Estimates, from a fitted model

For each compound: ML-estimated thermal conductivity [W/(m K)]; ML-estimated formation enthalpy [eV/atom]
In₀.₉₅Ga₀.₀₅As₀.₁₆Sb₀.₈₄: 4.17 -0.16
Si3N3.69C0.02O0.22: 34.8 -1.33
Mn₂O₅: 5.8 -1.42
Cu₀.₄Na₀.₆SbSe₂: 0.65 -0.48
YAgS₂: 1.17 -1.57
CdSnP₀.₆As₁.₄: 3.23 -0.16
KMgPtO₃F: 3.35 -1.96
Ca₄.₉₂Nd₀.₀₈P₃Se₁₂F: 0.87 -1.33
Mn0.11Cd0.89Te: 1.79 -0.50
Zr₀.₈₈Y₀.₁₂O₁.₉₂₆: 2.53 -3.79
NaHoTe₂: 1.73 -1.49
Na5Ga2Te6: 0.77 -0.81
RbPd3F7: 2.15 -1.85
La₂Ho₂Er₂Si₆O₂₁: 2.28 -3.57
La₂HfNiO₆: 2.98 -3.30
FeSn₂HS₆: 1.49 -0.47
MnCd₁₄Sb₁₁: 1.17 -0.10
Ag₃NbHf₃.₉₃Se₀.₀₇: 20.1 -0.13
Nd₁.₉₇Ni₀.₀₃O₃: 2.86 -3.71
Zn₃RuS₅: 2.60 -0.75
Li₀.₇₅K₀.₂₅Ga₂AgSe₄: 0.90 -0.79
RbAgS: 0.81 -0.79
DyP₂Ni₄ [#136]: 11.9 -0.85
Ba₈Ce₃Zr₂P₃O₂₄: 1.86 -3.46